Machine-learning estimates, not calculations

Formula & Functional & Remark & Work of separation W_sep [J m-2] \\
\hline
Ir(001)/Ni2B(101) & estimated r2SCAN+rVV10 & this method has passed no lab check, and failed one on pairs that react & 4.9 \\
orthorhombic RuSb2(110) covered by L12 ScRh3(110) & estimated r2SCAN+rVV10 & this method failed a lab check: work of separation & 3.1 \\
Ti(0001) on TiSi(110) (FeB structure) & estimated r2SCAN+rVV10 & this method has passed no lab check, and failed one on pairs that react & 3.8 \\
hexagonal InGaO3(0001) covered by orthorhombic BaPdS2(010) & estimated r2SCAN+rVV10 & - & 0.8 \\
Fm-3m Ni(111) on I41/amd Mg2NF(100) & estimated r2SCAN+rVV10 & this method failed a lab check: work of separation & 1.5 \\
orthorhombic FeB(110) covered by bcc V(110) & estimated r2SCAN+rVV10 & - & 5.3 \\
Ru(0001) on Zr-ended SrZrO3(010) (orthorhombic perovskite structure) & estimated r2SCAN+rVV10 & this method failed a lab check: a work of adhesion's change between two substrates & 1.7 \\
hexagonal TlInS2(0001) covered by zircon-type HfSiO4(100) & estimated r2SCAN+rVV10 & - & 0.3 \\
orthorhombic FeB(210) covered by tetragonal Y2BiO2(001) & estimated r2SCAN+rVV10 & - & 2.7 \\
hexagonal NdGa2(0001) covered by α-Pt2Si(112) & estimated r2SCAN+rVV10 & - & 3.3 \\
P4132 Ta3Al2C(100) on Fm-3m Rb2O(110) & estimated r2SCAN+rVV10 & this method failed a lab check: work of separation & 1.9 \\
P4/nmm ZrS(001) on P6/mmm LaGa2(0001) & estimated r2SCAN+rVV10 & - & 1.6 \\
cubic Pd13Te3(111) covered by cubic AuZn(111) & estimated r2SCAN+rVV10 & - & 3.3 \\
P63mc CdS(11-20) on Fm-3m PbSe(100) & estimated r2SCAN+rVV10 & - & 0.4 \\
bcc W(110) covered by tetragonal Zr2Si(211) & estimated r2SCAN+rVV10 & - & 4.9 \\
monoclinic SrAl4O7(110) covered by fcc Pb(100) & estimated r2SCAN+rVV10 & this method failed a lab check: work of separation & 0.8 \\